Estimated by a model fitted to DFT

Within ML-r2SCAN+rVV10, Pnnm CaBr2(100) on I4/mcm BaTe2(100) is found to have a separation work of 0.6 J/m².
Within ML-r2SCAN+rVV10, the orthorhombic AlGaN2(010) [wurtzite (10-10)]/wurtz-stannite Cu2MgSiSe4(010) interface is found to have a separation work of 0.7 J/m².
SiO2(001) (α-cristobalite structure) with a Ru(0001) overlayer was studied in ML-r2SCAN+rVV10 (remark: this method failed a lab check: a work of adhesion's change between two substrates), where its ideal work of separation (W_sep) equals 2.1 J/m².
Within ML-r2SCAN+rVV10, the rhombohedral PdCoO2(01-15)/cubic SrZrO3(100) interface (remark: this method failed a lab check: work of separation) is found to have a separation work of 1.6 J/m².
Within ML-r2SCAN+rVV10, Pnma PtGe(001) on Pm-3m NdZn(110) is found to have a separation work of 2.5 J/m².
the hexagonal Sc5Si3(0001)/β-BaO2H2(001) interface was studied in ML-r2SCAN+rVV10 (remark: this method failed a lab check: work of separation), where its separation work equals 1.7 J/m².
Within ML-r2SCAN+rVV10, Sb(0001) on TaC(001) (rock salt structure) (remark: this method has passed no lab check, and failed one on pairs that react) is found to have an ideal work of separation (W_sep) of 0.8 J/m².
Within ML-r2SCAN+rVV10, WSi-terminated W5Si3(110) (W5Si3 structure) with a Zr(0001) overlayer (remark: this method has passed no lab check, and failed one on pairs that react) is found to have an ideal work of separation (W_sep) of 4.3 J/m².
Within ML-r2SCAN+rVV10, F-43m GaAs(110) on P4mm BaTiO3(100) is found to have a separation work of 0.5 J/m².
I4/mmm TiGa3(101) on P63/mmc Nb2AlC(0001) was studied in ML-r2SCAN+rVV10, where its separation work equals 4 J/m².
ZrN(110) (rock salt structure) with an Ir(111) overlayer was studied in ML-r2SCAN+rVV10 (remark: this method has passed no lab check, and failed one on pairs that react), where its ideal work of separation (W_sep) equals 3.9 J/m².
Fm-3m Pb(111) on P-3m1 PtTe2(0001) was studied in ML-r2SCAN+rVV10, where its separation work equals 0.7 J/m².